A machine-learned model estimated all of the following values to approximate the stated functional; they are not calculations or measurements. Some random noise has been added.

Turning to the Co-Zn pair (Co_{i}–Zn_{i}) in zinc-blende Si0.5Ge0.5 (chemically ordered alloy), the estimated HSE binding energy (positive if they attract) (between neutral defects) amounts to 1.2 eV.
For the capture energy (drop in energy on adding one neutral interstitial to the neutral cluster) for one B atom in an interstitial position bound to the vacancy-centred CV cluster in α-germanium, the estimated HSE value is about 5.5 eV.
Entry for SrGe (relaxed from COD 2311053) on Si (110) with the N interstitial at the interface (remark: an idealized interface): estimated r²SCAN segregation energy (final minus initial energy as the dopant leaves the semiconductor interior for the best interface site) = -1.8 eV.
The estimated r2SCAN+rVV10 relaxed work of separation (cost per unit area of detaching the film, with the impurity on the more favourable face) for Ni (001)/zinc blende-type SiC (110) with 8.4e14 Ti atoms per square centimetre between film and substrate (remark: this method failed its lab check) is 3.6 J/m².
The estimated r²SCAN result for the dopant segregation energy (best interface site relative to the semiconductor interior, negative if the interface is preferred) of In on a host lattice site in the interfacial region of La/Si (110) (remark: an idealized interface) is -2.1 eV.
The incremental binding energy (separate cluster and interstitial minus the combined complex, all neutral) obtained with estimated HSE for diamond-cubic Ge (Fd-3m) containing the Fe_i defect attached to a vacancy decorated with one S on adjacent substitutional sites is 3.7 eV.
Next is interstitial Cu next to interstitial Fe in 2H-WSe2 (P63/mmc), where estimated HSE puts the complex binding energy (neutral pair from neutral constituents, positive = bound) at 0.4 eV.
Within estimated HSE, the binding energy (positive if they attract) (between neutral defects) for the tantalum–vacancy complex (Taᵢ–V(Sn)) in tetragonal tin(II) oxide comes to 2.6 eV.
Going by estimated r2SCAN+rVV10, the relaxed separation work (lower of the values for leaving the impurity on the film or on the substrate) for the Bi (0001)-on-CoSi2 (111) interface carrying an amount of Al equivalent to 2.43 ML (remark: this method has passed no lab check, and failed one on pairs that react) should be 1.1 J/m².
